Estimated by a model fitted to DFT

NbIr(101) (P4/mmm)/MoTe₂(001) (P2₁/m) stack; ML-predicted r2SCAN+rVV10; ideal work of separation (W_sep): 1.51 J m⁻²
Fm-3m ScSe(100) on F-43m GaSb(100); ML-predicted r2SCAN+rVV10 (remark: this method failed a lab check: work of separation); ideal work of separation (W_sep): 0.92 J m⁻²
Zr₃AlN(001) (Cmcm)/YCu₅(0001) (P6/mmm) stack; ML-predicted r2SCAN+rVV10; ideal work of separation (W_sep): 3.05 J m⁻²
Pd₄S(100) (P4̄2₁c)/V₃Ge(111) (Pm3̄n) stack; ML-predicted r2SCAN+rVV10; ideal work of separation (W_sep): 4.52 J m⁻²